Machine-learning estimates, not calculations

## wurtzite AlN (space group P63mc), Al on N's site next to interstitial Na
estimated HSE06 results
binding energy (positive if they attract) (Al_N(+3) + Na_i(+1) → Al_N–Na_i(+4)): -0.79 eV